Machine-learning estimates, not calculations

[ML-estimated HSE06] monoclinic HfO2, indium substituting for hafnium next to manganese in an interstitial position (remark: shallow levels aren't counted): transition level ε(3+/2+) measured from the VBM = 1.74 eV
[ML-predicted HSE06] MgO [Fm-3m], Sn on Mg's site next to Sr on Mg's site (remark: shallow levels aren't counted): transition level ε(−/2−) measured from the VBM = 6.49 eV
[surrogate HSE06] C [Fd-3m], substitutional germanium dopant next to oxygen in an interstitial position (remark: shallow levels aren't counted): transition level ε(+/0) measured from the VBM = 0.24 eV
[ML-predicted HSE06] monoclinic ZrO2, cadmium substituting for zirconium next to interstitial oxygen (remark: shallow levels aren't counted): transition level ε(+/0) measured from the VBM = 0.81 eV
[surrogate HSE06] zinc-blende GaAs, calcium substituting for gallium next to lutetium substituting for gallium (remark: shallow levels aren't counted): acceptor ionization energy (0/−) = 0.09 eV
[ML-HSE06] InGaZnO4 [P2/m], Ca on Ga's site next to interstitial F, an ordered alloy (remark: shallow levels aren't counted): acceptor ionization energy (0/−) = 0.93 eV
[surrogate HSE06] α-Al2O3 [R-3c], sulfur substituting for oxygen next to vanadium in an interstitial position (remark: shallow levels aren't counted): transition level ε(5+/3+) measured from the VBM = 0.58 eV
[ML-predicted HSE06] sinoite (Si2N2O), barium substituting for silicon next to magnesium substituting for silicon (remark: shallow levels aren't counted): transition level ε(+/0) measured from the VBM = 0.73 eV
[surrogate HSE06] HfZrO4 [Pc], Al on Zr's site next to Na on Hf's site, an ordered alloy (remark: shallow levels aren't counted): transition level ε(−/2−) measured from the VBM = 1.36 eV
[ML-predicted HSE06] anatase TiO2 [I41/amd], N on O's site next to interstitial Co (remark: shallow levels aren't counted): transition level ε(8+/7+) measured from the VBM = 1.09 eV
[ML-estimated HSE06] tetragonal rutile SnO2, beryllium substituting for tin next to niobium substituting for tin (remark: shallow levels aren't counted): transition level ε(2+/+) measured from the VBM = 0.14 eV
[surrogate HSE06] 2H-MoS2 [P63/mmc], Mn on Mo's site next to Nb on Mo's site (remark: shallow levels aren't counted): acceptor ionization energy (0/−) = 0.79 eV